Output of a DFT surrogate (not simulated directly)

ZrH2O2F2·HF (P-1); ML-HSE06 hybrid DFT; predicted band gap E_g: 7.4 eV
monoclinic Zr2ON2 (Cc); ML-HSE06 hybrid DFT; predicted band gap E_g: 3.0 eV
rhombohedral Rb2Pu2ZrTe6Au3 (R3m); ML-HSE06 hybrid DFT; predicted band gap E_g: 0.1 eV
La4Te7 (P-42m); ML-HSE06 hybrid DFT; predicted band gap E_g: 0.0 eV
cubic YbS2 (Pm-3m); ML-HSE06 hybrid DFT; predicted band gap E_g: 0.0 eV
monoclinic CaTa2Si4O14 (Cm); ML-DD-RSH-CAM with spin-orbit coupling; predicted band gap E_g: 7.9 eV
monoclinic VO2·H2O (C2/c); ML-HSE06 hybrid DFT; predicted band gap E_g: 3.4 eV
triclinic TaLiN2H4S2O6 (P-1); ML-HSE06 hybrid DFT; predicted band gap E_g: 4.6 eV
monoclinic TlRhO2(OH)2 (Pm); ML-HSE06 hybrid DFT; predicted band gap E_g: 1.9 eV
K4Al4Te4Se3S (C2/c); ML-HSE06 hybrid DFT; predicted band gap E_g: 3.3 eV
tetragonal Ba4Zr2TiO10 (I4/mmm); ML-HSE06 hybrid DFT; predicted band gap E_g: 3.8 eV
orthorhombic LaCrPo3 (Pnma); ML-HSE06 hybrid DFT; predicted band gap E_g: 0.0 eV
AgBiAs (Pbca); ML-HSE06 hybrid DFT; predicted band gap E_g: 0.0 eV
triclinic Y2ErV2CS7 (P-1); ML-HSE06 hybrid DFT (remark: 4f levels left out); predicted band gap E_g: 1.6 eV
triclinic SrY8Mn7Fe8O32 (P1); ML-HSE06 hybrid DFT; predicted band gap E_g: 1.7 eV
Rb6ZnF8 (R-3); ML-HSE06 hybrid DFT; predicted band gap E_g: 6.8 eV
Zr5TiN2 (P-6m2); ML-HSE06 hybrid DFT; predicted band gap E_g: 0.0 eV
monoclinic NH4Au(SeCN)2 (C2/c); ML-HSE06 hybrid DFT; predicted band gap E_g: 2.6 eV
monoclinic LiCuSe2 (P21/c); ML-HSE06 hybrid DFT; predicted band gap E_g: 1.1 eV
monoclinic KDy(GeO3)2 (C2/m); ML-HSE06 hybrid DFT (remark: 4f levels left out); predicted band gap E_g: 5.4 eV
triclinic CoSc4AlNb6O24 (P-1); ML-HSE06 hybrid DFT; predicted band gap E_g: 3.7 eV
rhombohedral SrLaAlHfO6 (R3); ML-HSE06 hybrid DFT; predicted band gap E_g: 6.1 eV
C7H6Br2O2S (Pna21); ML-HSE06 hybrid DFT; predicted band gap E_g: 4.4 eV
orthorhombic Ag2O(SeO4) (Pnnm); ML-HSE06 hybrid DFT; predicted band gap E_g: 0.9 eV
tetragonal SnVO4 (I-4); ML-HSE06 hybrid DFT; predicted band gap E_g: 2.5 eV
monoclinic Y2HfZnGe2O10 (Cc); ML-HSE06 hybrid DFT; predicted band gap E_g: 5.1 eV
orthorhombic C10H11Cl4InN2 (Cmc21); ML-HSE06 hybrid DFT; predicted band gap E_g: 4.2 eV
orthorhombic RuOF2 (Immm); ML-HSE06 hybrid DFT; predicted band gap E_g: 1.6 eV
orthorhombic Hf2ThPa9Ga3N22 (Fmm2); ML-HSE06 hybrid DFT; predicted band gap E_g: 2.4 eV
monoclinic TiAs2O7 (C2/c); ML-HSE06 hybrid DFT; predicted band gap E_g: 4.6 eV
monoclinic KCrSnSe4 (Pm); ML-DD-RSH-CAM with spin-orbit coupling; predicted band gap E_g: 1.6 eV
Cu2GeS3 (C222); ML-HSE06 hybrid DFT; predicted band gap E_g: 1.3 eV